PrWN3 (R3m)
functional: ML-hybrid DFT (HSE06)
remark: 4f levels left out
estimated band-gap energy: 1.59 eV

Pt3YB (P4mm, no. 99)
functional: ML-DFT (r2SCAN)
intrinsic resistivity at 300 K: 8.0 uOhm cm

URh2Rb2Se6 (C2/m, no. 12)
functional: ML-r2SCAN+rVV10
electron effective mass: 1.32 m_0

ordered Ca2In1.5Ga0.5O5 (Ima2, no. 46), indium–calcium anti-site defect pair, charge: 0
functional: ML-DFT (r2SCAN)
formation energy of a pair of neighbouring anti-site defects: 0.96 eV

Al3Zr2 (I4/mmm, no. 139)
functional: ML-DFT (r2SCAN)
estimated band-gap energy: 0.00 eV

Ga2InAsTe3 (Cm), at 300 K
functional: ML-r2SCAN+rVV10
phonon thermal conductivity of the isotopically pure crystal: 4.4 W/m-K

ML Bi2Te3/Mo (110) interface
functional: ML-r2SCAN+rVV10
rigid work of separation: 3.06 J/m2

Ga2AuCa5 (P21/c, no. 14)
functional: ML-DFT (r2SCAN)
plasma energy ħω_p: 1.87 eV